crystal & symmetry & theory & charge-current spin polarization P_j [%] \\
\hline
LiGdV7IrO19 & No. 139 & ML-DFT-r2SCAN & 98 \\
Pb3Pd4Ir & No. 12 & ML-DFT-r2SCAN & 18 \\
LaNb6Al5FeRh5 & P-4m2 & ML-DFT-r2SCAN & 0 \\
V3Cr3Ni24RuW & No. 123 & ML-DFT-r2SCAN & 11 \\
LaSrPtFe & R3m & ML-r2SCAN+rVV10 & 15 \\
HfRu5Sn4 & No. 65 & ML-DFT-r2SCAN & 17 \\
Y6Al7Ga4Fe7 & Cmmm & ML-DFT-r2SCAN & 36 \\
Rb6CrI6F6 & No. 148 & ML-DFT-r2SCAN & 83 \\
Sr3Co2Rh & No. 8 & ML-DFT-r2SCAN & 21 \\
Ir2CrGa & F-43m & ML-DFT-r2SCAN & 31 \\
Sc2Cu2Zn & Cmmm & ML-DFT-r2SCAN & -5 \\
Co2NbSi & No. 225 & ML-DFT-r2SCAN & 91 \\
Ag6CrF12 & R-3 & ML-DFT-r2SCAN & 100 \\
Pt3Ni4Rh2 & No. 12 & ML-DFT-r2SCAN & 26 \\
Y2TaMo9 & No. 166 & ML-DFT-r2SCAN & -4 \\
Re6PtSn & No. 200 & ML-DFT-r2SCAN & 7 \\
Zr12MnZn4Ru & No. 143 & ML-DFT-r2SCAN & 1 \\
Ba5Sr3Ti2Zn6Ni4 & No. 69 & ML-DFT-r2SCAN & -2 \\
Ba2NiPt4In3 & No. 164 & ML-DFT-r2SCAN & 16 \\
VSSe4 & No. 12 & ML-r2SCAN+rVV10 & 10 \\
CrCo14Si & No. 65 & ML-DFT-r2SCAN & 45 \\
GaNi2GeO8 & Cmmm & ML-DFT-r2SCAN & 100 \\
VNi3Pd & No. 8 & ML-DFT-r2SCAN & 13 \\
Ag2Ni3Ru & No. 194 & ML-DFT-r2SCAN & 25 \\